Learned estimates of DFT results for real and hypothetical materials (not simulated directly):

TiZn4N4 in P-1, neutral V_{Zn}, Zn-rich
functional: ML-r2SCAN
ΔE_f: 3.10 eV

monolayer BiOBr on NbSe2
functional: ML-r²SCAN+rVV10 with HSE06 band edges
remark: this method failed a lab check
n-type Schottky barrier height: 0.87 eV